Estimated by a model fitted to DFT

ML-estimated r²SCAN+rVV10 predicts that Fm-3m KBr(100) on C2/c Ta2O5(110) has an ideal work of separation (W_sep) of 0.6 J/m^2.

ML-estimated r²SCAN+rVV10 gives Cmc21 MoP2(010) on Im-3m Fe(110) an ideal work of separation (W_sep) of 3.3 J/m^2.

ML-estimated r²SCAN+rVV10 gives cubic LaMg2(111) with a hexagonal Pt2B(0001) overlayer an ideal work of separation (W_sep) of 3.8 J/m^2.

ML-estimated r²SCAN+rVV10 gives P42/mnm TaO2(110) on P63/mmc NiSb(10-11) an ideal work of separation (W_sep) of 1.3 J/m^2.

ML-estimated r²SCAN+rVV10 gives Fm-3m Ag(110) on P6/mmm YGa2(10-11) an ideal work of separation (W_sep) of 2.1 J/m^2.

ML-estimated r²SCAN+rVV10 predicts that tetragonal AlGaAs2(100) [zincblende (110)] with a monoclinic dicopper tin trisulfide (010) overlayer has an ideal work of separation (W_sep) of 1.8 J/m^2.

ML-estimated r²SCAN+rVV10 predicts that BaO-terminated cubic perovskite-type barium stannate (001) covered by hafnium(0001) (remark: this method failed a lab check: a work of adhesion's change between two substrates) has a separation work of 1.4 J/m^2.

ML-estimated r²SCAN+rVV10 gives hexagonal silicon nitride (0001) with a rhombohedral bismuth(0001) overlayer (remark: this method failed a lab check: work of separation) an ideal work of separation (W_sep) of 1 J/m^2.

ML-estimated r²SCAN+rVV10 gives orthorhombic strontium stannate (001) with a cubic boron arsenide (110) overlayer an ideal work of separation (W_sep) of 2.2 J/m^2.

ML-estimated r²SCAN+rVV10 gives orthorhombic SrNbO3(010) with a trigonal hafnium ditelluride (0001) overlayer an ideal work of separation (W_sep) of 1.1 J/m^2.

ML-estimated r²SCAN+rVV10 predicts that trigonal BaMg2As2(0001) with a C15 MgCu2(111) overlayer (remark: this method failed a lab check: work of separation) has an ideal work of separation (W_sep) of 1.5 J/m^2.

ML-estimated r²SCAN+rVV10 predicts that cubic gallium nitride (110) with a palmierite-type strontium orthovanadate (01-12) overlayer has an ideal work of separation (W_sep) of 1.3 J/m^2.

ML-estimated r²SCAN+rVV10 predicts that cubic argon(100) with a tetragonal hafnium oxide (100) overlayer has an ideal work of separation (W_sep) of 0.2 J/m^2.

ML-estimated r²SCAN+rVV10 gives NaTl-type LiGa(100) with a tetragonal dimolybdenum boride (001) overlayer an ideal work of separation (W_sep) of 2.8 J/m^2.

ML-estimated r²SCAN+rVV10 predicts that orthorhombic copper monotelluride (001) with a bcc tungsten(111) overlayer has an ideal work of separation (W_sep) of 2.1 J/m^2.

ML-estimated r²SCAN+rVV10 gives Fm-3m Co2MnSi(110) on Fm-3m Co2FeGa(100) an ideal work of separation (W_sep) of 4.4 J/m^2.

ML-estimated r²SCAN+rVV10 predicts that cubic sodium selenide (111) with a tetragonal cadmium silicon arsenide (110) overlayer has an ideal work of separation (W_sep) of 0.3 J/m^2.

ML-estimated r²SCAN+rVV10 gives cubic SiGe(110) with a trigonal discandium carbide (10-10) overlayer (remark: this method failed a lab check: work of separation) an ideal work of separation (W_sep) of 3.2 J/m^2.

ML-estimated r²SCAN+rVV10 gives I4/m Ti5Se4(110) on P63/mmc Tm(10-10) an ideal work of separation (W_sep) of 1.9 J/m^2.

ML-estimated r²SCAN+rVV10 gives tetragonal hafnium oxide (100) with an orthorhombic bismuth vanadate (010) overlayer an ideal work of separation (W_sep) of 1.3 J/m^2.

ML-estimated r²SCAN+rVV10 predicts that silica(001) (I-42d) with a cubic cobalt monosilicide (100) overlayer (remark: this method failed a lab check: work of separation) has an ideal work of separation (W_sep) of 1.5 J/m^2.

ML-estimated r²SCAN+rVV10 gives rhombohedral barium hexafluorotitanate (01-12) with a ferroelectric orthorhombic zirconia(100) overlayer an ideal work of separation (W_sep) of 1.2 J/m^2.

ML-estimated r²SCAN+rVV10 predicts that FeSi-type rhodium silicide (001) covered by lanthanum(111) (remark: this method has passed no lab check, and failed one on pairs that react) has a separation work of 3 J/m^2.

ML-estimated r²SCAN+rVV10 gives tetragonal copper aluminum disulfide (101) with a tetragonal AlInP2(100) [zincblende (110)] overlayer an ideal work of separation (W_sep) of 1.1 J/m^2.